Surrogate-model predictions for known or invented materials:

Q: What does ML-r²SCAN give for tetragonal Ti₃ZrCu₁₂ (P4/mmm, No. 123)?
A: The R_min at the reflectivity dip is 43.3 %.

Q: What does ML-r²SCAN give for monoclinic Ca₂ScKSe₄ (P2/m, No. 10)?
A: The VB1–VB2 splitting is 0.007 eV.

Task: estimate the ML-r²SCAN result for orthorhombic Ca₁₂HfSn₁₄Au₃ (Cmc2₁, No. 36).
Answer: Debye temperature θD 234 K

Q: What does ML-r2SCAN+rVV10 give for monoclinic CsMgSb (C2/m, No. 12)?
A: The formation energy per atom including spin-orbit coupling is -0.69 eV/atom.

Q: What does ML-r²SCAN give for triclinic Er₅Zr₄₂Si₇Sb₁₆ (P1, No. 1)?
A: The DOS at EF is 0.601 per eV per atom.

Q: What does ML-r2SCAN+rVV10 give for monoclinic NiRhGa₆ (C2/m, No. 12)?
A: The energy of cohesion is 3.90 eV/atom.

Task: estimate the ML-r2SCAN+rVV10 result for amorphous Al69Si18Nb13 oxide (remark: a learned potential made the glass).
Answer: average bond length 1.808 Å

Task: estimate the ML-r2SCAN+rVV10 with HSE06 band edges result for a CsCl-type HoRh(110) contact on tetragonal GeO₂(110), fit 2 (remark: this method failed a lab check; 4f levels left out).
Answer: Schottky barrier height for holes 3.64 eV

Q: What does ML-r²SCAN give for orthorhombic CaGa₂BiPd₁₉Rh₂ (Cmcm, No. 63)?
A: The mass density is 11.2 g/cm3.

Q: What does ML-r²SCAN give for orthorhombic Er₅Cu₂Ge₂BiMo₃ (Cmm2, No. 35)?
A: The localized surface plasmon resonance quality factor −ε1/ε2 at 633 nm is 0.00.

Q: What does ML-r²SCAN give for Sr5(PO4)3F (P63/m)?
A: The longitudinal elastic wave velocity (vl) is 5.75 km s⁻¹.

Q: What does ML-r²SCAN give for tetragonal Ag₃Mn₈Al (I422, No. 97)?
A: The energy of cohesion is 3.14 eV/atom.

Q: What does ML-r²SCAN give for tetragonal Rh₄Zn₃Sb (I4/mmm, No. 139)?
A: The universal elastic anisotropy index is 0.128.

Task: estimate the ML-r2SCAN+U result for Gd3CrO7 (P212121).
Answer: ω_max 791 cm-1

Q: What does ML-r²SCAN give for orthorhombic Ba₂NbO₃N (Cmcm, No. 63)?
A: The band-gap shift per unit pressure is -6 meV/GPa.

Task: estimate the ML-r2SCAN+rVV10 result for a-Si₆₄C₃₆ (mass density 2.631 g cm⁻³) (remark: a learned potential made the glass).
Answer: average bond length 2.051 Å